Estimated by a model fitted to DFT

Calculations on a vacancy of N next to interstitial Ga in wurtzite GaN with ML-estimated HSE06 (remark: shallow levels aren't counted) yield a charge transition level (0/-1) below the conduction band minimum of 0.03 eV. Calculations on the P_O-F_i complex in monoclinic ZrO2 in P21/c with surrogate HSE06 (remark: shallow levels aren't counted) yield a ε(+5/+4) measured down from the conduction band edge of 4.33 eV. Calculations on the first-neighbour pair formed by substitutional C on the Se site and the As-on-Se substitution in zinc-blende ZnSe in F-43m with estimated HSE06 yield an association energy for As_Se(+1) + C_Se(0) → As_Se–C_Se(+1) of 1.21 eV. Calculations on carbon-site scandium complexed with silicon-site vanadium in 4H-SiC with ML-predicted HSE06 hybrid DFT (remark: shallow levels aren't counted) yield a (1−/2−) level relative to the valence band maximum of 2.93 eV. With estimated HSE06, we obtain for the F interstitial as a nearest neighbour of Te occupying one O site in bixbyite In2O3 a binding energy (positive if they attract) (Te_O(0) + F_i(-1) → Te_O–F_i(-1)) of 0.42 eV. With ML-HSE06, we obtain for the nearest-neighbour configuration of Ag substituting for Mo and Ag at a site normally held by Mo in bulk 2H-MoS2 an equilibrium binding energy at the valence band's top of 0.91 eV. With ML-HSE06, we obtain for the C_Cd-H_i complex in zinc-blende CdTe in F-43m (remark: shallow levels aren't counted) a transition level below conduction band (+3/+1) of 1.26 eV. With surrogate hybrid DFT (HSE06), we obtain for a substitutional hafnium impurity at the zinc site paired with the vanadium interstitial in zinc-blende ZnS in F$\bar{4}$3m, #216 a binding energy E$_{b}$ for Fermi energy at the valence band edge (energy released on pairing) of -1.37 eV. Calculations on substitutional Ge on the Zr site directly beside C at a site normally held by Zr in HfZrO4 in Pc (an ordered alloy) with ML-predicted HSE06 yield a complex binding energy, C_Zr(0) + Ge_Zr(-2) → C_Zr–Ge_Zr(-2) of 1.04 eV. With ML-estimated HSE06, we obtain for interstitial Zn diffusion in Ga2O3 in C2/m (β-phase, charge 0) an energy barrier for diffusion (excluding formation) of 0.42 eV. With estimated HSE06, we obtain for the complex formed by substitutional Mg on the W site and a vanadium interstitial defect in tungstenite (tungsten(IV) sulfide) in P6₃/mmc, hexagonal (remark: shallow levels aren't counted) a (0/−1) level relative to the valence band maximum of 0.42 eV. With surrogate HSE06, we obtain for Zn substituting for Al next to interstitial N in wurtzite AlN (remark: shallow levels aren't counted) a transition level above valence band (0/-1) of 2.98 eV. Calculations on substitutional Cd on the Ce site adjacent to substitutional Mg on the Ce site in fluorite CeO2 with ML-estimated HSE06 (remark: shallow levels aren't counted) yield a ε(-2/-4) above the valence band maximum of 1.55 eV. Calculations on the O monovacancy adjacent to Mn on the Hf sublattice in monoclinic HfO2 with ML-predicted HSE06 yield a complex binding energy for total charge +3 of -0.03 eV. With estimated HSE06, we obtain for the Sn_Y-Zr_Y complex in bixbyite Y2O3 (remark: shallow levels aren't counted) a transition level for 0/-1 relative to the VBM of 5.06 eV. With ML-estimated HSE06, we obtain for tin in place of one germanium atom paired with a missing germanium atom in SiGe, ordered as zinc blende (the real alloy is random) (remark: shallow levels aren't counted) a -1/-2 transition level relative to the CBM (downward) of 0.38 eV. With estimated HSE06, we obtain for the In_Mg substitutional defect and the N interstitial side by side in rock-salt MgO a complex binding energy, In_Mg(+1) + N_i(+2) → In_Mg–N_i(+3) of -0.97 eV. Calculations on the Ca_Ti-H_i pair in rutile TiO2 with estimated HSE06 (remark: shallow levels aren't counted) yield a ε(+1/-1) above the valence band maximum of 0.53 eV. Calculations on gallium replacing an arsenic atom beside a carbon atom occupying an arsenic site in cubic GaAs with ML-predicted HSE06 (remark: shallow levels aren't counted) yield a 0/-1 level, VBM-referenced of 0.44 eV. Calculations on a single N atom replacing O adjacent to substitutional Te on the O site in alpha-Al2O3 in R-3c with ML-HSE06 yield a stabilization energy of the pair in N_O(0) + Te_O(+1) → N_O–Te_O(+1) of 1.62 eV. With estimated HSE06, we obtain for the Co_i-O_i complex in rutile GeO2 (remark: shallow levels aren't counted) a thermodynamic +3/+2 level above the valence band of 0.49 eV. With ML-estimated HSE06, we obtain for Si at an O site beside S replacing an O atom in sinoite (Si2N2O) an energy lowering upon pairing, S_O(+1) + Si_O(+1) → S_O–Si_O(+2) of 1.2 eV. With ML-HSE06, we obtain for As at an O site next to an Y_Si substitution in α-quartz SiO2 a binding energy of the +4 complex of 5.43 eV. With ML-HSE06, we obtain for a lithium interstitial beside a carbon interstitial in zincite (ZnO) a neutral-state association energy of 0.42 eV. Calculations on a Zn_Si substitution next to substitutional Zr on the Si sublattice in β-Si3N4 with ML-estimated HSE06 yield a pair binding energy at total charge -3 of -0.94 eV. With surrogate HSE, we obtain for a complex of the vanadium interstitial and Be substituting for Hf in HfSiO4 in I4_1/amd, No. 141 (remark: shallow levels aren't counted) a (3+/1+) CTL above the VBM of 0.23 eV. Calculations on the +3 state of vacancy-mediated Cl_N (V_N partner) in BN in F-43m (zinc-blende) with ML-r2SCAN yield a hopping barrier for long-range diffusion of 7.12 eV. Calculations on I migration by the vacancy mechanism in SrTiO3 in I4/mcm (tetragonal, on O's site, paired with a vacancy of O, charge +3) with ML-predicted r2SCAN yield a migration barrier of 1.18 eV. With ML-estimated HSE06, we obtain for the As_Si-Li_i complex in silicon a binding energy (Fermi level at the valence band's top) of -0.47 eV. Calculations on interstitial F adjacent to substitutional Sc on the Be site in wurtzite BeO with ML-estimated HSE06 (remark: shallow levels aren't counted) yield a E(+1/0) − E_VBM of 1.37 eV. With ML-predicted HSE06, we obtain for a single Al atom replacing Ga paired with the K_Ga substitutional defect at nearest-neighbour distance in In0.5Ga0.5As, with In and Ga in alternate (001) planes (the real alloy is mostly random) a complex binding energy, Al_Ga(0) + K_Ga(0) → Al_Ga–K_Ga(0) of 0.15 eV. Calculations on Lu occupying one La site immediately neighbouring H at an interstitial site in rhombohedral LaAlO3 with ML-HSE06 (remark: shallow levels aren't counted) yield a transition level above valence band (+1/-1) of 4.32 eV.